Surrogate-model predictions

* Ti₃AlC(111)/NbRu(111): estimated r²SCAN+rVV10 work of separation 4.74 J/m2
* PtCoO₂(11−20) (delafossite structure) with a Re(0001) overlayer: estimated r²SCAN+rVV10 (remark: this method has passed no lab check, and failed one on pairs that react) work of separation 3.16 J/m2